CaAsP in C2, monoclinic, temperature: 300; ML-r2SCAN meta-GGA; average LTC at 300 K excluding isotope scattering, from r2SCAN Boltzmann transport calculations: 3.6 W m⁻¹ K⁻¹
Sr2ZnSbN in P21/m, at 300 K; ML-r2SCAN meta-GGA; isotope-pure lattice thermal conductivity (LTC): 2.99 W m⁻¹ K⁻¹
CsGdBeS₃ in Cmcm, orthorhombic, temp. 300 K; ML-r²SCAN+rVV10; isotope-pure lattice thermal conductivity (LTC): 2.17 W m⁻¹ K⁻¹
ordered Zn₀.₅Hg₀.₅O in Cmm2, orthorhombic, temp. 300 K; ML-r2SCAN meta-GGA; isotope-pure lattice thermal conductivity (LTC): 4.6 W m⁻¹ K⁻¹
K₂Mo(IO₃)₆ in R-3, rhombohedral, temp. 300 K; ML-r2SCAN meta-GGA; isotope-pure lattice thermal conductivity (LTC): 1.10 W m⁻¹ K⁻¹
LiAl₅Te₈ in P1, triclinic; ML-r2SCAN meta-GGA; average LTC at 300 K excluding isotope scattering, from r2SCAN Boltzmann transport calculations: 4.1 W m⁻¹ K⁻¹
LaYMgO₄ in P-31m, trigonal; ML-r²SCAN+rVV10; average LTC at 300 K excluding isotope scattering, from r2SCAN Boltzmann transport calculations: 4.2 W m⁻¹ K⁻¹
YBi₂SbO₆ in P2/c, monoclinic, temp. 300 K; ML-r²SCAN+U; isotope-pure lattice thermal conductivity (LTC): 2.03 W m⁻¹ K⁻¹
Cu₂GeV₂O₈(OH) in P2₁/m, monoclinic, temp. 300 K; ML-r²SCAN+U; isotope-pure lattice thermal conductivity (LTC): 3.6 W m⁻¹ K⁻¹
CdGaO(BiO3) in P-1, at 300 K; ML-r2SCAN meta-GGA; isotope-pure lattice thermal conductivity (LTC): 2.79 W m⁻¹ K⁻¹
Sr2AuP in R-3m, at 300 K; ML-r2SCAN meta-GGA; isotope-pure lattice thermal conductivity (LTC): 1.61 W m⁻¹ K⁻¹
Si₂O₃(CN₂) in R32, rhombohedral, temp. 300 K; ML-r2SCAN meta-GGA; isotope-pure lattice thermal conductivity (LTC): 5.6 W m⁻¹ K⁻¹
Cd₂SnTeO₆ in Pbam, orthorhombic, temp. 300 K; ML-r2SCAN meta-GGA; isotope-pure lattice thermal conductivity (LTC): 2.08 W m⁻¹ K⁻¹
LaGd₃Am₃ScO₁₂ in P-1, triclinic, temp. 300 K; ML-r²SCAN+U; isotope-pure lattice thermal conductivity (LTC): 2.73 W m⁻¹ K⁻¹
ZnAl₂Se₄ in R-3m, rhombohedral, temp. 300 K; ML-r²SCAN+rVV10; isotope-pure lattice thermal conductivity (LTC): 6.3 W m⁻¹ K⁻¹
YLuV₂O₈ in I-4m2, tetragonal, temp. 300 K; ML-r2SCAN meta-GGA; isotope-pure lattice thermal conductivity (LTC): 5.5 W m⁻¹ K⁻¹